## Ni(111) on TaSi2(0001) (C40 structure)
ML-r2SCAN+rVV10 results
remark: this method failed a lab check
reversible work per unit area to separate the interface into two free surfaces: 4.94 J/m^2

## Ba₃Pd₂P₃ (#63), one palladium and one phosphorus atom with their lattice sites swapped, charge: 0
ML-DFT (r2SCAN) results
energy cost of swapping two nearby atoms: 1.15 eV

## MnGeSiO₅ (#2), (210) surface
ML-r2SCAN+U results
surface energy σ: 1.03 J/m^2

## melt-quenched amorphous Nb₀.₃₆Zr₀.₂₇La₀.₂₃Bi₀.₁₄O₁.₉₉₅
ML-r2SCAN+rVV10 results
remark: a learned potential made the glass
E: 86 GPa

## CsLiCu2Cl4 (I222)
ML-hybrid DFT (HSE06) results
predicted band gap: 4.07 eV

## Zr₅PdSn₃ (#46)
ML-DFT (r2SCAN) results
predicted band gap: 0.00 eV

## CsCu₃SeS₂ (#131)
ML-rev-vdW-DF2 results
predicted band gap: 0.00 eV

## Ti₆WIn (#166)
ML-DFT (r2SCAN) results
bulk modulus K: 124 GPa